Machine-learning estimates (not calculations)

the α-Ga2O3(11-20)/HfMo2 interface was studied in ML-r²SCAN with HSE06 band edges (remark: this method failed a lab check), where its n-type barrier height equals 0.43 eV. Sc2Sb on diamond(111) was studied in ML-r²SCAN with HSE06 band edges (remark: this method failed a lab check), where its n-type barrier height equals 4.01 eV. Within ML-r²SCAN with HSE06 band edges, Ti2Ga3 on In2AsP(110) (remark: this method failed a lab check) is found to have an n-type barrier height of -0.14 eV. the AlGaN2(000-1)/TiH2 interface was studied in ML-r²SCAN with HSE06 band edges (remark: this method failed a lab check), where its n-type barrier height equals 1.38 eV. the Si(100)/GdB6 interface was studied in ML-r²SCAN with HSE06 band edges (remark: this method failed a lab check; 4f levels left out), where its n-type barrier height equals 0.35 eV. AuIn2 on 4H-SiC(000-1) was studied in ML-r²SCAN with HSE06 band edges (remark: this method failed a lab check), where its n-type barrier height equals 2.32 eV. Within ML-r²SCAN with HSE06 band edges, the diamond(111)/YSi interface (remark: this method failed a lab check) is found to have an n-type barrier height of 4.08 eV. Within ML-r²SCAN with HSE06 band edges, the 3C-SiC(110)/Ir2P interface (remark: this method failed a lab check) is found to have an n-type barrier height of 0.59 eV. the InGaP2(110)/LaGe interface was studied in ML-r²SCAN with HSE06 band edges (remark: this method failed a lab check), where its n-type barrier height equals 0.73 eV. the GaN(10-10)/YAu interface was studied in ML-r²SCAN with HSE06 band edges (remark: this method failed a lab check), where its n-type barrier height equals 0.84 eV. Within ML-r²SCAN with HSE06 band edges, CuAl on 4H-SiC(0001) (remark: this method failed a lab check) is found to have an n-type barrier height of 1.44 eV. Within ML-r²SCAN with HSE06 band edges, the BP(110)/Yb3Ge5 interface (remark: this method failed a lab check) is found to have an n-type barrier height of 1.35 eV. the diamond(111)/Nb3In interface was studied in ML-r²SCAN with HSE06 band edges (remark: this method failed a lab check), where its n-type barrier height equals 4.05 eV. the ZnO(0001)/Ir2Si interface was studied in ML-r²SCAN with HSE06 band edges (remark: this method failed a lab check), where its n-type barrier height equals -0.58 eV. Within ML-r²SCAN with HSE06 band edges, the GaN(0001)/La2Sb interface (remark: this method failed a lab check) is found to have an n-type barrier height of 0.33 eV. the Si(111)/VNi2Ga interface was studied in ML-r²SCAN with HSE06 band edges (remark: this method failed a lab check), where its n-type barrier height equals 0.44 eV. the H-terminated diamond(111)/ZrNi2Si2 interface was studied in ML-r²SCAN with HSE06 band edges (remark: this method failed a lab check), where its n-type barrier height equals 4.70 eV. ZrOs on InAs(001) was studied in ML-r²SCAN with HSE06 band edges (remark: this method failed a lab check), where its n-type barrier height equals -0.50 eV. the Si(111)/AuZn interface, with O segregation was studied in ML-r²SCAN with HSE06 band edges (remark: this method failed a lab check), where its n-type barrier height equals 0.71 eV. Pb on F-terminated diamond(111) was studied in ML-r²SCAN with HSE06 band edges (remark: this method failed a lab check), where its n-type barrier height equals 0.74 eV. ZrCr2 on Si(001), with segregated W was studied in ML-r²SCAN with HSE06 band edges (remark: this method failed a lab check), where its n-type barrier height equals 0.37 eV. Within ML-r²SCAN with HSE06 band edges, the AlSb(001)/V3Sb interface (remark: this method failed a lab check) is found to have an n-type barrier height of 1.07 eV. Within ML-r²SCAN with HSE06 band edges, the Cd2SeTe(001)/TaNi2 interface (remark: this method failed a lab check) is found to have an n-type barrier height of 0.16 eV. CuGa2 on GaP(001) was studied in ML-r²SCAN with HSE06 band edges (remark: this method failed a lab check), where its n-type barrier height equals 1.31 eV. Within ML-r²SCAN with HSE06 band edges, the c-BN(110)/TaC interface (remark: this method failed a lab check) is found to have an n-type barrier height of 2.98 eV. Within ML-r²SCAN with HSE06 band edges, the ZnSe(001)/YAu interface (remark: this method failed a lab check) is found to have an n-type barrier height of 0.45 eV. the InGaAs2(001)/RhGa interface was studied in ML-r²SCAN with HSE06 band edges (remark: this method failed a lab check), where its n-type barrier height equals 0.00 eV. the ZnSe(110)/BeAu interface was studied in ML-r²SCAN with HSE06 band edges (remark: this method failed a lab check), where its n-type barrier height equals 0.95 eV. the β-Ga2O3(001)/SrGe interface was studied in ML-r²SCAN with HSE06 band edges (remark: this method failed a lab check), where its n-type barrier height equals -0.14 eV. the GaAs(100)/Ir5In3 interface was studied in ML-r²SCAN with HSE06 band edges (remark: this method failed a lab check), where its n-type barrier height equals 0.68 eV. Within ML-r²SCAN with HSE06 band edges, the AlP(001)/ScAu interface (remark: this method failed a lab check) is found to have an n-type barrier height of 0.30 eV. the ZnO(10-10)/Pt3Te4 interface was studied in ML-r²SCAN with HSE06 band edges (remark: this method failed a lab check), where its n-type barrier height equals 0.70 eV.